README: all listed values are machine-learned estimates of what the stated method would give and should not be cited as calculations or measurements. Some random noise has been added.

Question: For the (F_S + Fe_i) complex in cubic zinc monosulfide, what is the pairing energy (isolated defects minus complex) for neutral pair from neutral constituents in estimated DFT-HSE06? Answer: 1.53 eV.
System: As on O's site next to Mn on Y's site in cubic Y2O3 (Ia-3); functional: estimated DFT-HSE06; binding energy of the complex (energy cost of separating the pair) for neutral defects: 2.4 eV.
At the estimated DFT-HSE06 level, the total binding energy (fully separated minus clustered, neutral charge states throughout) for the vacancy-dopant cluster AsB2V in diamond cubic Si is 2.9 eV.
Turning to niobium at an interstitial site at the PdGe/Si (111) interface (remark: an idealized interface), the estimated DFT-r2SCAN segregation energy (best interface site versus semiconductor bulk, negative values favour pile-up) amounts to about -1.5 eV.
With estimated DFT-HSE06, the binding energy of the complex for neutral defects (> 0 is attractive) for hydrogen at a substitutional site paired with nitrogen at a substitutional site in germanium is 2.2 eV.
With exchange and correlation described by estimated DFT-HSE06, the binding energy (positive if they attract) (between neutral defects) for the P-Si pair (P_Ga–Si_N) in alpha-gallium nitride is 3.2 eV.
Using estimated DFT-r2SCAN, we find that the segregation energy (final minus initial energy as the dopant leaves the semiconductor interior for the best interface site) for one gallium atom in place of a host Si atom at the interface between TiIr (relaxed from COD 1523519) and Si (110) (remark: an idealized interface) is about -0.86 eV.
The estimated r2SCAN+rVV10 functional places the relaxed work of adhesion for WC-terminated ζ-Fe2N-structured W2C (110) coated with Cu (001), with 1.1e15 atoms/cm² of chlorine at the boundary (remark: this method has passed no lab check, and failed one on pairs that react) at 1.7 J m-2.
The short answer is that the estimated DFT-r2SCAN interfacial work of separation (both surfaces relaxed, impurity retained by the one that binds it more strongly) for the Al (111)/rhombohedral trifluoride-structured AlF3 (01-12) interface with fluorine at 0.45 monolayer coverage (remark: not checked against measurements) is 1.2 J m-2.
Density functional theory with estimated DFT-r2SCAN puts the dopant segregation energy (best interface site relative to the semiconductor interior, negative if the interface is preferred) for ScGa3 on Ge (110) with interstitial aluminum at the interface (remark: an idealized interface) at about -2.1 eV.
For reference, the estimated DFT-r2SCAN segregation energy (negative when the best interface site is more stable than a site inside the semiconductor) for gallium at a site normally held by Ge at the interface between Ni2Ge and Ge (100) (remark: an idealized interface) is about -0.4 eV.
Note on the Pd (001)/delafossite-structured PdCoO2 (01-12) stack with 0.44 ML of sulfur between the layers (remark: not checked against measurements): impurity-modified work of separation with estimated DFT-r2SCAN is 0.74 J m-2.
What does estimated r2SCAN+rVV10 give for the relaxed separation work of the Pd (111)/B-type pentoxide-structured Ta2O5 (100) stack with 4.7 atoms/nm² of boron between the layers (remark: this method failed a lab check: a work of adhesion's change between two substrates)? about 1.8 J m-2.
